| formula | symmetry | system | functional | remark | result |
|---|---|---|---|---|---|
| orthorhombic NaAgCaF4 | Imma, #74 | - | ML-HSE06 | - | predicted VBM–CBM gap 4.36 eV |
| C16H15BrN2O2 | Cc | - | ML-r²SCAN+rVV10 | - | incompressibility 12.6 GPa |
| glassy (B2O3)0.504(WO3)0.346(SiO2)0.15 | - | - | ML-r²SCAN+rVV10 | a learned potential made the glass | ΔE_form -2.43 eV atom⁻¹ |
| glassy Si23Sb26Se51 (at.%) | - | - | ML-r2SCAN | a learned potential made the glass | static relative permittivity εr 11.9 |
| orthorhombic K3Ga2(PO4)3(110) | Pna21, #33 | from the bulk band edges | ML-r2SCAN | - | ionization potential (IP) 6.71 eV |
| orthorhombic H25C18S2NO4 | Pmn21, #31 | - | ML-r2SCAN | - | G 4.70 GPa |
| glassy (SnO2)0.649(Ga2O3)0.216(Lu2O3)0.135 | - | - | ML-r²SCAN+rVV10 | a learned potential made the glass | Young's modulus 125 GPa |
| triclinic Hf7ZrO16 | P-1, #2 | chromium dopant on a zirconium site (CrZr) | ML-r²SCAN with HSE06 band edges | further charges may be stable | (-/0) charge transition level above the VBM 2.03 eV |
| Zn3BeO4 | Pmn21 | Li on Be's site, in the growth that favours it most | ML-r²SCAN with HSE06 band edges | further charges may be stable | defect formation enthalpy with the Fermi energy at midgap 0.67 eV |
| monoclinic Sc4Ge3O12 | C2/c, #15 | - | ML-HSE06 | - | predicted VBM–CBM gap 5.96 eV |
| tetragonal SrSmAlO4 | I4mm, #107 | - | ML-r2SCAN | without LO-TO splitting | highest phonon wavenumber at q = 0 (without LO–TO splitting) 690 cm^-1 |
| Y5Mg4Al4 | I4/m | (001) surface | ML-RPBE | - | RPBE adsorption energy of N -2.01 eV |
| monoclinic Cu8Ga2Si | C2/m, #12 | - | ML-r2SCAN | - | ΔEf -0.06 eV atom⁻¹ |
| trigonal ScO2 | P-3m1, #164 | - | ML-r²SCAN+U+rVV10 | without LO-TO splitting | highest phonon wavenumber at q = 0 (without LO–TO splitting) 912 cm^-1 |
| glassy Ge0.75Al0.18Ti0.07O0.975N0.623 | - | - | an ML model of a learned potential | - | mass per unit volume 3.80 g/cm³ |
| trigonal Ga2GeSe2 | P-3m1, #164 | - | ML-r2SCAN | - | high-frequency dielectric constant ε∞ (r2SCAN) 8.6 |
| triclinic GaPO3Se | P1, #1 | - | ML-HSE06 | - | predicted VBM–CBM gap 4.42 eV |
| triclinic La4CuH16C4N4O2 | P-1, #2 | N and O on each other's sites, charge: 0 | ML-r²SCAN+rVV10 | - | defect formation energy E_form of a closely spaced antisite pair 1.16 eV |
| largely disordered La3Ni on amorphous ZrO2 with 4.5 O/nm² between them | - | - | ML-r2SCAN | a learned potential made the glass; this method failed a lab check | effective workfunction Φ_eff 3.46 eV |
| PdSe2 monolayer supported on Au(100) | - | - | ML-r²SCAN+rVV10 with HSE06 band edges | this method failed a lab check | Schottky barrier to the conduction band 0.80 eV |
| film of Co2P on SiGe(100) | - | - | ML-r2SCAN | - | interfacial energy 0.97 J/m2 |
| glassy Zr0.61Ti0.31Si0.08O0.839N0.774 | - | - | ML-r2SCAN | a learned potential made the glass | static relative permittivity εr 29.0 |
| orthorhombic Rb2ThMg3HgTe6(121) | Ibam, #72 | - | ML-r²SCAN+rVV10 | - | surface formation energy 0.36 J/m2 |
| tetragonal Sc5In2Si | I4/mcm, #140 | - | ML-r2SCAN | - | incompressibility 74 GPa |
| tetragonal Sb3Mn4(112) | I4/mmm, #139 | - | ML-r2SCAN | - | surface formation energy 0.62 J/m2 |
| glassy Si51As49 (at.%) | - | - | ML-HSE06 | a learned potential made the glass | predicted bandgap without tail states 1.99 eV |
| tetragonal Ca5MnInSiAu6 | I4/mcm, #140 | - | ML-r2SCAN | - | plasma frequency 3.21 eV |
| tetragonal Ca3Zn6Cu4Au2 | P4/mmm, #123 | - | ML-HSE06 | - | predicted VBM–CBM gap 0.00 eV |
| MnGe | P6/mmm | - | ML-PBEsol | - | electron-phonon resistivity at 300 K 26.4 μΩ cm |
| Cs2CuF4 | Pnma | - | ML-r²SCAN+rVV10 | - | hole mass 23.7 m0 |
| trigonal GaTiSbO6 | P-31m, #162 | - | ML-r²SCAN+U | - | hole mass 2.42 m0 |
| rhombohedral RbCrTe2 | R3m, #160 | - | ML-HSE06 with spin-orbit coupling | - | predicted VBM–CBM gap 0.84 eV |